Estimates from a network trained on simulations for possibly hypothetical materials (not calculations):

With ML-r²SCAN, we obtain for Ag$_3$SnF$_7$ [Cm] a largest thickness coupling k2 of 2.91 %.

With ML-r2SCAN+U and HSE06, we obtain for Lu$_2$Nb$_2$O$_7$ [P1] a largest thickness coupling k2 of 1.67 %.

Calculations on Sr$_2$BiGaS$_5$ [Cmc2$_1$] with ML-r2SCAN+rVV10 and r2SCAN yield a largest thickness coupling k2 of 0.40 %.

With ML-r2SCAN+rVV10 and r2SCAN, we obtain for BGaAlSb$_3$ [Imm2] a largest thickness coupling k2 of 0.37 %.

With ML-r2SCAN+rVV10 and r2SCAN, we obtain for BeSiSb$_2$ [I$\bar{4}$2d] a largest thickness coupling k2 of 0.09 %.

Calculations on Sr20As4Se7S7 [P3m1] with ML-r²SCAN yield a largest thickness coupling k2 of 0.42 %.

Calculations on MnCr$_2$TiO$_6$ [R3] with ML-r2SCAN+U and HSE06 yield a largest thickness coupling k2 of 1.94 %.

With ML-r²SCAN, we obtain for Nd$_2$AlAgSe$_5$ [I$\bar{4}$2d] a largest thickness coupling k2 of 1.07 %.

Calculations on Fe$_8$Cu$_9$Pt$_2$O$_{25}$ [C2] with ML-r²SCAN yield a largest thickness coupling k2 of 0.09 %.

With ML-r2SCAN+rVV10 and r2SCAN, we obtain for MgZnTeS [R3m] a largest thickness coupling k2 of 0.67 %.

Calculations on Al$_2$Ga$_4$Se$_6$S$_3$ [P2$_1$2$_1$2] with ML-r2SCAN+rVV10 and r2SCAN yield a largest thickness coupling k2 of 0.15 %.

Calculations on RaSrHf$_2$Bi$_4$O$_{12}$ [R3] with ML-r²SCAN yield a largest thickness coupling k2 of 39.03 %.

Calculations on CoMnCr$_2$S$_6$ [R3] with ML-r2SCAN+U and HSE06 yield a largest thickness coupling k2 of 0.28 %.

Calculations on Ni$_2$NF [Pna2$_1$] with ML-r²SCAN yield a largest thickness coupling k2 of 1.57 %.

Calculations on KNaSiO$_3$ [Pna2$_1$] with ML-r²SCAN yield a largest thickness coupling k2 of 4.71 %.

With ML-r²SCAN, we obtain for Ga$_4$TeSe$_3$ [P6$_3$mc] a largest thickness coupling k2 of 0.07 %.

With ML-r2SCAN+U and HSE06, we obtain for PbNiF$_4$ [Cmc2$_1$] a largest thickness coupling k2 of 8.25 %.

With ML-r²SCAN, we obtain for AgScSeS [R3m] a largest thickness coupling k2 of 1.29 %.

With ML-r2SCAN+rVV10 and r2SCAN, we obtain for Ag$_3$TaS$_4$ [P$\bar{4}$3m] a largest thickness coupling k2 of 0.26 %.

Calculations on Mg$_2$CdAs$_2$ [Cmc2$_1$] with ML-r²SCAN yield a largest thickness coupling k2 of 4.67 %.

With ML-r²SCAN, we obtain for MgAl$_2$SiP$_4$ [P1] a largest thickness coupling k2 of 0.13 %.

With ML-r²SCAN, we obtain for CuZn$_2$InS$_4$ [I$\bar{4}$2m] a largest thickness coupling k2 of 0.39 %.

Calculations on B$_2$SbAs [P$\bar{4}$m2] with ML-r2SCAN+rVV10 and r2SCAN yield a largest thickness coupling k2 of 0.20 %.

Calculations on K$_9$Rb$_3$Nb$_4$O$_{32}$ [I$\bar{4}$2m] with ML-r²SCAN yield a largest thickness coupling k2 of 1.52 %.

Calculations on Cu$_4$TiTe$_4$ [I$\bar{4}$2m] with ML-r2SCAN+rVV10 and r2SCAN yield a largest thickness coupling k2 of 0.03 %.

With ML-r2SCAN+rVV10 and HSE06, we obtain for CsCuCl3 [P6122] a largest thickness coupling k2 of 0.00 %.

With ML-r2SCAN+U and HSE06, we obtain for K$_2$MnS$_2$O$_7$ [P$\bar{4}$2$_1$m] a largest thickness coupling k2 of 0.12 %.

With ML-r²SCAN, we obtain for Ag$_2$ZnZrSe$_4$ [I$\bar{4}$] a largest thickness coupling k2 of 0.61 %.

With ML-r²SCAN, we obtain for BeSnP$_2$ [P$\bar{4}$m2] a largest thickness coupling k2 of 0.00 %.

Calculations on BaGaOAs [Pca2$_1$] with ML-r²SCAN yield a largest thickness coupling k2 of 0.57 %.

With ML-r²SCAN, we obtain for BaGaON [Pca21] a largest thickness coupling k2 of 0.37 %.

With ML-r²SCAN, we obtain for RbZnVO$_4$ [I$\bar{4}$] a largest thickness coupling k2 of 2.08 %.